Output of a DFT surrogate for known or invented materials

GaMgLa4 [P4/mcc]
functional: ML-r2SCAN
plasma frequency along the direction where it is lowest: 2.33 eV

SrMn3Ge2 [P63/mmc]
functional: ML-r2SCAN
plasma frequency along the direction where it is lowest: 2.36 eV

Zr6GaN3 [P21/m]
functional: ML-r2SCAN
plasma frequency along the direction where it is lowest: 1.58 eV

V3Mn2Si3 [Cmcm]
functional: ML-r2SCAN
plasma frequency along the direction where it is lowest: 1.53 eV

Ni8LaP2 [C2/m]
functional: ML-r2SCAN
plasma frequency along the direction where it is lowest: 2.48 eV

Ag4Pd3 [C2/m]
functional: ML-r2SCAN
plasma frequency along the direction where it is lowest: 5.32 eV

Zn3Sc2PrSi4B6 [P1]
functional: ML-r2SCAN
plasma frequency along the direction where it is lowest: 2.16 eV

Au2MgPt2 [Pma2]
functional: ML-r2SCAN
plasma frequency along the direction where it is lowest: 4.78 eV

Sb2MnGe2 [P4/mbm]
functional: ML-r2SCAN
plasma frequency along the direction where it is lowest: 3.22 eV

Ag3Nb4CaAs4 [R-3m]
functional: ML-r2SCAN
plasma frequency along the direction where it is lowest: 1.49 eV

Be2Hf3C4 [Pnnm]
functional: ML-r2SCAN
plasma frequency along the direction where it is lowest: 2.02 eV

Sn3AuCa4 [P4/mmm]
functional: ML-r2SCAN
plasma frequency along the direction where it is lowest: 3.30 eV

Au9Zn2VSc4Y2 [I4/m]
functional: ML-r2SCAN
plasma frequency along the direction where it is lowest: 2.60 eV

Ge11Si18As3 [P1]
functional: ML-r2SCAN
plasma frequency along the direction where it is lowest: 1.36 eV

Ni2MgGe [R-3m]
functional: ML-r2SCAN
plasma frequency along the direction where it is lowest: 5.09 eV

Mg2Ni2Nb [Cmmm]
functional: ML-r2SCAN
plasma frequency along the direction where it is lowest: 3.92 eV

CsRbLa2TeCl3 [P-3m1]
functional: ML-r2SCAN+rVV10
plasma frequency along the direction where it is lowest: 0.37 eV

RuFeSi [P-62m]
functional: ML-r2SCAN
plasma frequency along the direction where it is lowest: 2.31 eV

AlTa12 [R-3m]
functional: ML-r2SCAN
plasma frequency along the direction where it is lowest: 2.14 eV

ZrRhPd2 [Pnnm]
functional: ML-r2SCAN
plasma frequency along the direction where it is lowest: 3.74 eV

Ir3La3Si [Imm2]
functional: ML-r2SCAN
plasma frequency along the direction where it is lowest: 1.91 eV

Th2CeRb2S6 [C2/m]
functional: ML-r2SCAN+rVV10
plasma frequency along the direction where it is lowest: 0.20 eV

In15Mn3Ca28Sb7N [I41/amd]
functional: ML-r2SCAN
plasma frequency along the direction where it is lowest: 0.58 eV

MnMo2H6 [C2/m]
functional: ML-r2SCAN+rVV10
plasma frequency along the direction where it is lowest: 1.62 eV

Sr2NiCuSn4 [Amm2]
functional: ML-r2SCAN
plasma frequency along the direction where it is lowest: 3.12 eV

SrCu4Zn2In [R-3m]
functional: ML-r2SCAN
plasma frequency along the direction where it is lowest: 3.93 eV

Cu11CoMg17 [Cm]
functional: ML-r2SCAN
plasma frequency along the direction where it is lowest: 3.76 eV

Zr3Zn2BAu [P-62c]
functional: ML-r2SCAN
plasma frequency along the direction where it is lowest: 1.80 eV

Ta4HfGe3 [P4/mmm]
functional: ML-r2SCAN
plasma frequency along the direction where it is lowest: 3.19 eV

Cr4La4Si3Ge3 [Cmcm]
functional: ML-r2SCAN
plasma frequency along the direction where it is lowest: 0.91 eV

AgAlSn [P4/nmm]
functional: ML-r2SCAN
plasma frequency along the direction where it is lowest: 5.74 eV

InZn2Mn4Ca [R-3m]
functional: ML-r2SCAN
plasma frequency along the direction where it is lowest: 1.86 eV